Read every value below as a machine-learned estimate of what the stated method would give, not as a calculation or measurement. Some random noise has been added.

According to ML-predicted HSE06, the binding energy (drop in energy from two distant neutral defects to one neutral pair) for the nearest-neighbour configuration of N substituting for O and N substituting for O in HfSiO4 (I41/amd) equals -0.66 eV.
The ML-predicted HSE06 number for the defect-defect binding energy of the 1NN complex of one Pd atom in an interstitial position with an extra Al atom between lattice sites in SiGe (remark: all defects neutral) is about 0.9 eV.
For the work of separation (relaxed separated slabs minus the joined interface, per unit area, with the impurity on its preferred side) for the Pt3Sn(111)/AlF3(01-12) (rhombohedral trifluoride structure) boundary decorated with S at 0.15 monolayer coverage (remark: not checked against measurements), the ML-predicted r2SCAN value is 0.2 J/m².
The ML-predicted HSE06 result for the binding energy (cost of moving the two defects far apart, all species neutral) of substitutional Cl on the O site immediately neighbouring Sb at a site normally held by O in cuprite Cu2O is 1.4 eV.
The ML-predicted HSE06 number for the defect-pair binding energy (all species neutral, positive for attraction) of a defect pair in Si2N2O (Cmc21) with one F atom in an interstitial position next to a single Ag interstitial is 4.1 eV.
The value we adopt for the ML-predicted r2SCAN+rVV10 relaxed work of adhesion of W(110) on B-ended aluminium diboride-type HfB2(0001) with N at 0.25 monolayer coverage between them (remark: this method has passed no lab check, and failed one on pairs that react) is 4.10 J/m².
Entry for P occupying one Ge site and substitutional Ca on the Ge site on neighbouring sites in SiGe (F-43m): ML-predicted HSE06 neutral-pair binding energy = 1.6 eV.
For a single Li interstitial at the Ti/Si(110) interface (remark: an idealized interface), the segregation energy (best interface site versus semiconductor bulk, negative values favour pile-up) expected from ML-predicted r2SCAN is -0.7 eV.
For a pair of adjacent defects in La2O3 (P-3m1) comprising Ga on the La sublattice and a single Br atom replacing O, the ML-predicted HSE06 neutral-pair binding energy (positive when the pair is more stable than its separate neutral parts) is 0.63 eV.
For the interfacial work of separation of a film of Cu(111) on TaSi2(0001) (C40 structure) with a sheet density of 1.0e15 O atoms per cm² at the interface (remark: not checked against measurements), ML-predicted r2SCAN yields about 0.7 J/m².
For the pairwise binding energy for N at an interstitial site in the first coordination shell of one Sc atom in an interstitial position in TiO2 (I41/amd) (remark: all defects neutral), the ML-predicted HSE06 value is 3.48 eV.
With ML-predicted HSE06, the defect-pair binding energy (all species neutral, positive for attraction) for H substituting for Ge with Al on the Si sublattice as its nearest neighbour in SiGe (F-43m) is about 1.5 eV.
The ML-predicted HSE06 prediction for the pair binding strength (energy by which the neutral pair lies below its separate neutral constituents) of an extra Na atom between lattice sites as a nearest neighbour of a single N atom replacing As in BAs (F-43m) is 1.9 eV.
With ML-predicted HSE06, the pair binding energy (neutral charge states, negative if unbound) for a pair of adjacent defects in germanium comprising interstitial Ag and an extra O atom between lattice sites is 0.7 eV.
Going by ML-predicted HSE06, the defect-pair binding energy (all species neutral, positive for attraction) for a defect pair in silicon with an extra Hf atom between lattice sites next to a substitutional Mg atom should be 2.54 eV.
Next is an interface holding N at 3.8 atoms per nm² between Cu(001) and Ta-ended aluminium diboride-type TaB2(0001) (remark: not checked against measurements), where ML-predicted r2SCAN puts the relaxed work of separation at about 3.0 J/m².
